CaNiZnGe2 (#119), (112) surface plane / ML-r²SCAN+rVV10 / E_surf: 1.13 J/m2
Y2Te3O12 (#198) / ML-r²SCAN, with HSE06's ε∞ / total (electronic + ionic) dielectric constant: 7.2
Li3As4O12 (C2/m), (010) surface / ML-r2SCAN meta-GGA / ionization potential: 7.67 eV
amorphous Sc62Sr21Mg17 oxynitride with 5% N / an ML model of a learned potential / mass density ρm: 3.87 g cm⁻³